According to ML-HSE06, Mn on Sb's site in InSb in P63mc (remark: further charges may be stable) has a transition level above valence band (+1/0) of 0.01 eV.

According to ML-HSE06, Zr on Ho's site in HoTe2O5Cl in P-1 (remark: further charges may be stable; 4f levels left out) has a transition level above valence band (+1/0) of 3.28 eV.

At the ML-DD-RSH-CAM level, Sc on the Ca site (Sc_Ca) in Ca3Co2Si3O12 in Ia-3d, No. 230 (remark: further charges may be stable) shows a transition level above valence band (+1/0) of 4.50 eV.

According to ML-r²SCAN with HSE06 band edges, antisite Mg on the Hg sublattice (Mg_Hg) in MgHg2S3 in Cc, No. 9 (remark: further charges may be stable) has a transition level above valence band (+1/0) of 0.01 eV.

At the ML-DD-RSH-CAM level, Cr on the In site (Cr_In) in In2WO6 in P321, No. 150 (remark: further charges may be stable) shows a transition level above valence band (+1/0) of 1.85 eV.

According to ML-HSE06, O vacancy in ThB2O5 in P3121 (remark: further charges may be stable) has a transition level above valence band (+1/0) of 4.02 eV.

According to ML-DD-RSH-CAM, Se on P's site in RhP2 in P21/c (remark: further charges may be stable) has a transition level above valence band (+1/0) of 0.70 eV.

At the ML-DD-RSH-CAM level, O vacancy in HfPbO4 in P21/m (remark: further charges may be stable) shows a transition level above valence band (+1/0) of 2.45 eV.